ML-r2SCAN with HSE06 band edges gives Cu2Sb on GaSb(001) (remark: this method failed a lab check) an electron barrier of 0.38 eV.
ML-r2SCAN+U gives a neutral O vacancy in MgTa6Ti8CoO33 [I-4] (O-rich) a formation energy of 5.32 eV.
ML-r2SCAN+U gives Mg14NiCoO16 [P4/mmm] an electron effective mass of 28 electron masses.
ML-r²SCAN gives a Sc3Be gate electrode on a-HfSiO4 (remark: a learned potential made the glass; this method failed a lab check) an effective work function of 3.73 eV.
ML-r²SCAN gives orthorhombic Ca2Cu4Al5 [Fmmm, #69] a formation energy of -0.29 eV per atom.
ML-RPBE predicts that the (110) surface of Ag4ZnSn [Pnma] has a surface energy of 0.46 J/m².
an ML model of a learned potential gives amorphous Ta0.41Si0.34La0.25O1.44N0.43 a density of 5.96 g/cm³.
ML-r²SCAN gives a neutral vacancy on the N sublattice (V_N) in orthorhombic AlSi3C3N [Pmn21, #31] (N-rich) a formation energy of 5.63 eV.
ML-r2SCAN+rVV10 gives the rock salt-structured NaCl(001)/Rh(001) interface (remark: this method failed a lab check) a work of separation of 0.60 J/m².
ML-r²SCAN gives rhombohedral Ca2ThSi12O4 [R-3m, #166] (temperature: 300) a mean lattice thermal conductivity with one isotope of each element at 300 K by the Boltzmann equation in r2SCAN of 16.0 W/(m K).
ML-r2SCAN+rVV10 gives a neutral vacancy on the Hg sublattice (V_Hg) in orthorhombic Hg4O3S [Pmn21, #31] (Hg-rich) a formation energy of 1.48 eV.
ML-r²SCAN predicts that Rb3CaThNb3O12 [P1] has a hole mass of 5.0 m_e.